Estimates for ideal, clean interfaces

P6₃/mcm Ta₅N₆(101̄0) grown on P4₁2₁2 SiO₂(001) by estimated r2SCAN+rVV10 (remark: this method failed a lab check: work of separation) → interface separation energy 3.17 J/m2
P6₃/mmc Zr(0001) grown on Im3̄m Nb(100) by estimated r2SCAN+rVV10 → interface separation energy 3.88 J/m2
R-3m Ti8C5(0001) on P6/mmm YGa2(10-11) by estimated r2SCAN+rVV10 → interface separation energy 3.18 J/m2
P63/mcm Hf5Ge3(10-10) on Fm-3m NiSi2(111) by estimated r2SCAN+rVV10 → interface separation energy 3.46 J/m2